{"compound": "Al2Ni3Ca", "space_group": "Cmmm", "system": "(111) facet", "method": "an ML model of the study of adsorption in HSE06+D4 (starting from r2SCAN's structures)", "N adsorption energy (HSE06+D4) [eV]": -1.09}
{"compound": "GaNbSi", "space_group": "Cmcm", "system": "(010) facet", "method": "ML-RPBE", "energy of hydrogen adsorption with the revised Perdew–Burke–Ernzerhof (RPBE) functional [eV]": 0.04}